ML estimates for known or invented materials:

Ag<sub>2</sub>S<sub>3</sub> in C2/c / ML-r2SCAN+rVV10 / formation energy: 0.02 eV/atom
HI<sub>2</sub>O<sub>5</sub>F in P1 / ML-r2SCAN+rVV10 / formation energy: -0.68 eV/atom